Task: estimate the ML-r²SCAN+rVV10 result for glassy GeScOx (Ge:Sc = 73:27) (remark: a learned potential made the glass).
Answer: Young's modulus of elasticity 73 GPa

Q: What does ML-r²SCAN+rVV10 give for glassy Ge–Sb–Te (26 at.% Ge, 31 at.% Sb and 43 at.% Te) (remark: a learned potential made the glass)?
A: The Young's modulus of elasticity is 27 GPa.

Task: estimate the ML-r²SCAN+rVV10 result for glassy Ge–As–Se (17 at.% Ge, 14 at.% As and 69 at.% Se) (remark: a learned potential made the glass).
Answer: Young's modulus of elasticity 14 GPa

Q: What does ML-r²SCAN give for melt-quenched amorphous W–Fe–Si (79 at.% W, 17 at.% Fe and 4 at.% Si) (remark: a learned potential made the glass; the modulus is about 15% above a fully relaxed glass's)?
A: The Young's modulus of elasticity is 214 GPa.

Task: estimate the ML-r²SCAN+rVV10 result for glassy HfYTiOx (Hf:Y:Ti = 64:23:13) (remark: a learned potential made the glass).
Answer: Young's modulus of elasticity 138 GPa

Task: estimate the ML-r²SCAN+rVV10 result for glassy SnInSiHfOx (Sn:In:Si:Hf = 40:27:25:8) (remark: a learned potential made the glass).
Answer: Young's modulus of elasticity 105 GPa

Task: estimate the ML-r²SCAN+rVV10 result for glassy Ni–C (37 at.% Ni and 63 at.% C, mass density 2.707 g cm⁻³) (remark: a learned potential made the glass).
Answer: Young's modulus of elasticity 293 GPa

Q: What does ML-r²SCAN+rVV10 give for glassy As–Sb–Se (16 at.% As, 25 at.% Sb and 59 at.% Se) (remark: a learned potential made the glass)?
A: The Young's modulus of elasticity is 18 GPa.

Task: estimate the ML-r²SCAN+rVV10 result for glassy SnTaZnOx (Sn:Ta:Zn = 51:26:23) (remark: a learned potential made the glass).
Answer: Young's modulus of elasticity 113 GPa

Q: What does ML-r²SCAN+rVV10 give for glassy GaZnSiOx (Ga:Zn:Si = 61:26:13) (remark: a learned potential made the glass)?
A: The Young's modulus of elasticity is 97 GPa.

Q: What does ML-r²SCAN+rVV10 give for glassy TePCaOx (Te:P:Ca = 38:33:29) (remark: a learned potential made the glass)?
A: The Young's modulus of elasticity is 48 GPa.

Q: What does ML-r²SCAN+rVV10 give for glassy Al-Si-O-N (cation ratio Al:Si = 59:41, N/(N+O) = 0.35) (remark: a learned potential made the glass)?
A: The Young's modulus of elasticity is 167 GPa.

Q: What does ML-r²SCAN give for melt-quenched amorphous Fe–Cr–B–C (64 at.% Fe, 18 at.% Cr, 15 at.% B and 3 at.% C) (remark: a learned potential made the glass; the modulus is about 15% above a fully relaxed glass's)?
A: The Young's modulus of elasticity is 159 GPa.

Task: estimate the ML-r²SCAN+rVV10 result for amorphous Sb29Ge27S37Se7 (remark: a learned potential made the glass).
Answer: Young's modulus of elasticity 28 GPa

Task: estimate the ML-r²SCAN+rVV10 result for amorphous Ba75Si16Zr9 oxide (remark: a learned potential made the glass).
Answer: Young's modulus of elasticity 46 GPa

Q: What does ML-r²SCAN+rVV10 give for glassy SnTaOx (Sn:Ta = 69:31) (remark: a learned potential made the glass)?
A: The Young's modulus of elasticity is 116 GPa.